Estimated by a model fitted to DFT

3C-SiC, In-on-C substitution with substitutional C on the Si site as its nearest neighbour
functional: ML-estimated HSE06
binding energy (positive if they attract) (Fermi level at mid-gap): 2.26 eV

HfO2 in Pca21, Fe on Hf's site next to La on Hf's site
functional: ML-HSE06
complex binding energy, Fe_Hf(+1) + La_Hf(-1) → Fe_Hf–La_Hf(0): 0.55 eV